Estimated by a model fitted to DFT

At the estimated HSE06 level, the As_Hf-Ca_Hf pair in monoclinic HfO2 (P21/c) shows a binding energy of the +1 complex of 0.78 eV. At the estimated r2SCAN level, mobile interstitial Pt, q = +1 in ZrO2 (monoclinic) shows a migration barrier of 2.82 eV. At the surrogate r2SCAN level, Sr(W) diffusing via V(W) in bcc W shows a kinetic barrier to long-range diffusion of 2.25 eV. At the ML-predicted HSE06 level, the N-on-Si substitution and substitutional Al on the Ge site side by side in zinc-blende SiGe (F-43m) (an ordered alloy) shows an equilibrium binding energy at the valence band's top of 1.19 eV. According to surrogate HSE06, the nearest-neighbour pair of Cu at an interstitial site and Si occupying one O site in cassiterite (SnO2) (remark: shallow levels aren't counted) has a E(+1/0) − E_VBM of 2.16 eV. At the estimated HSE06 level, Ba on C's site next to Si on C's site in cubic diamond (C) (remark: shallow levels aren't counted) shows a 0/-1 thermodynamic level (from VBM) of 3.94 eV. According to ML-predicted HSE06, Co(i) carrying total charge +1 in GaP (zinc-blende) has a hopping barrier for long-range diffusion of 0.71 eV. According to ML-predicted HSE06, a complex of Se on the N site and a Ta atom occupying an Al site in 2H-AlN has a charge-conserving binding energy for Se_N(+1) + Ta_Al(+2) → Se_N–Ta_Al(+3) of -1.12 eV.